Machine-learning estimates, not calculations

estimated r2SCAN+rVV10 run on Ba₃SnO(111)/TaS₂(0001) stack finished: work of separation = 1.86 J m-2
estimated r2SCAN+rVV10 run on Fm-3m LaTe(100) on P6/mmm HfB2(10-11) finished: work of separation = 2.16 J m-2